ML estimates for real and hypothetical materials (not simulated directly)

[ML-r²SCAN] monoclinic Sr-In-Bi compound Sr4InBi [C2/c]: atomisation energy per atom including spin-orbit effects = 2.5 eV/atom
[ML-r²SCAN] TiNiSb [P-6m2]: atomisation energy per atom including spin-orbit effects = 4.3 eV/atom
[ML-r2SCAN+rVV10] orthorhombic barium bismuth telluride (BaBiTe3) [P212121]: atomisation energy per atom including spin-orbit effects = 3.1 eV/atom
[ML-r²SCAN] orthorhombic Sc12FeAg3Os2Pt6 [Fmmm]: atomisation energy per atom including spin-orbit effects = 5.3 eV/atom
[ML-r²SCAN] monoclinic As5S4 [P21/c]: atomisation energy per atom including spin-orbit effects = 3.0 eV/atom
[ML-r²SCAN] cubic Mg-Ir-Ag-In compound MgIrAgIn [F-43m]: atomisation energy per atom including spin-orbit effects = 3.5 eV/atom
[ML-r²SCAN] monoclinic Sn6GeIr8PtRh7 [C2/m]: atomisation energy per atom including spin-orbit effects = 5.3 eV/atom
[ML-r²SCAN] Ca5Si3F [I4/mcm]: atomisation energy per atom including spin-orbit effects = 4.0 eV/atom
[ML-r²SCAN] monoclinic Hf6Co3Cu6Si6Ni2Pd [C2]: atomisation energy per atom including spin-orbit effects = 5.4 eV/atom
[ML-r²SCAN] tetragonal Mg-Zr-Pd compound Mg2ZrPd9 [P4/mmm]: atomisation energy per atom including spin-orbit effects = 4.5 eV/atom
[ML-r²SCAN] monoclinic V-Ga-Pt compound VGa2Pt8 [C2/m]: atomisation energy per atom including spin-orbit effects = 5.1 eV/atom
[ML-r²SCAN] orthorhombic calcium tantalum nitride (CaTa2N4) [Cmcm]: atomisation energy per atom including spin-orbit effects = 6.6 eV/atom
[ML-r²SCAN] monoclinic Ni2SiF8 [C2/m]: atomisation energy per atom including spin-orbit effects = 4.6 eV/atom
[ML-r2SCAN+rVV10] monoclinic HgSn3SbP [P21/m]: atomisation energy per atom including spin-orbit effects = 2.7 eV/atom
[ML-r2SCAN+rVV10] Ba2InO2 [Immm]: atomisation energy per atom including spin-orbit effects = 4.6 eV/atom
[ML-r²SCAN] hexagonal Hf4C2BiSb [P-6m2]: atomisation energy per atom including spin-orbit effects = 6.2 eV/atom
[ML-r²SCAN] LaZn4Sn4Pt [P-3m1]: atomisation energy per atom including spin-orbit effects = 3.0 eV/atom
[ML-r²SCAN] tetragonal Er-Ni-Sn compound Er2Ni2Sn [P4/mbm]: atomisation energy per atom including spin-orbit effects = 4.7 eV/atom
[ML-r2SCAN+rVV10] hexagonal bismuth silver telluride (BiAg2Te2) [P63/mmc]: atomisation energy per atom including spin-orbit effects = 2.6 eV/atom
[ML-r²SCAN] orthorhombic strontium manganese germanide (Sr2Mn3Ge) [Pmm2]: atomisation energy per atom including spin-orbit effects = 3.0 eV/atom
[ML-r²SCAN] K2HfH6 [P-62m]: atomisation energy per atom including spin-orbit effects = 2.8 eV/atom
[ML-r²SCAN] orthorhombic lanthanum silver antimonide (La6Ag5Sb) [Immm]: atomisation energy per atom including spin-orbit effects = 3.8 eV/atom
[ML-r²SCAN] monoclinic Mn-In-Ag compound MnIn2Ag4 [Pm]: atomisation energy per atom including spin-orbit effects = 2.8 eV/atom
[ML-r²SCAN] trigonal bismuth platinum selenide (BiPtSe) [P3m1]: atomisation energy per atom including spin-orbit effects = 3.4 eV/atom
[ML-r²SCAN] Ba2ScSbO6 [R-3]: atomisation energy per atom including spin-orbit effects = 5.7 eV/atom
[ML-r²SCAN] Sc2Bi8Ga [Immm]: atomisation energy per atom including spin-orbit effects = 2.5 eV/atom
[ML-r2SCAN+rVV10] hexagonal Sc3Sb2Te [P63/mmc]: atomisation energy per atom including spin-orbit effects = 4.6 eV/atom
[ML-r²SCAN] orthorhombic cesium copper gold phosphide (CsCu5AuP2) [Pnnm]: atomisation energy per atom including spin-orbit effects = 3.6 eV/atom
[ML-r²SCAN] trigonal Nb4Ag2CN [P-3m1]: atomisation energy per atom including spin-orbit effects = 5.9 eV/atom
[ML-r2SCAN+rVV10] trigonal Cd2PoTe [P321]: atomisation energy per atom including spin-orbit effects = 1.9 eV/atom
[ML-r²SCAN] hexagonal hafnium cobalt antimonide (Hf6CoSb2) [P-62m]: atomisation energy per atom including spin-orbit effects = 5.6 eV/atom
[ML-r²SCAN] hexagonal Hf3MgAl3Co3Ir14 [P-6m2]: atomisation energy per atom including spin-orbit effects = 6.2 eV/atom